{"compound": "Y3Si6N11", "space_group": "P4bm", "method": "ML-r²SCAN", "static dielectric constant": 13.5}